Values estimated by a neural network for known or invented materials (not simulated directly)

| Compound | Symmetry | System | Method | Remark | Result |
|---|---|---|---|---|---|
| tetragonal AgInS2(103) with a tetragonal TiAl3(101) overlayer, fit 3 | - | - | ML-r2SCAN+rVV10 with HSE06 band edges | this method failed a lab check | barrier height Φ_Bn 0.16 eV |
| Ti2TaAuC | P4/mmm | - | ML-r2SCAN | - | formation energy per atom -0.58 eV atom⁻¹ |
| MgBe4N3 | P-31m | (21-30) surface, from the bulk band edges | ML-HSE06 | - | ionisation energy 3.36 eV |
| amorphous Ga90Ni6Zn4 oxide | - | - | ML-r2SCAN+rVV10 | a learned potential made the glass | per-atom formation energy -1.98 eV atom⁻¹ |
| Ni3Al9O16 | P1 | - | ML-r2SCAN | - | conduction-band effective mass 18.4 m₀ |
| Sr7Cr4O19 | C2/m | - | ML-r2SCANh | without LO-TO splitting | highest-frequency Γ mode without LO–TO splitting 970 cm^-1 |
| 1L WSe2 supported on In(001) | - | - | ML-r2SCAN+rVV10 | - | work of adhesion W_adh for rigid separation 0.37 J/m^2 |
| Zr2(CN2)N2 | Immm | (011) face | ML-r2SCAN | - | ionisation energy 5.77 eV |
| ZnFe2F8 | P-4 | - | ML-r2SCAN+U | - | formation energy per atom -2.56 eV atom⁻¹ |
| amorphous Y44Si32Mg24 oxide | - | - | ML-HSE06 | a learned potential made the glass | estimated E_gap (incl. tail states) 5.40 eV |
| Ca2C2Te | R-3m | - | ML-r2SCAN | - | estimated band gap 1.31 eV |
| Au8Zn | I4/mmm | - | ML-r2SCAN | - | Drude plasma frequency 7.76 eV |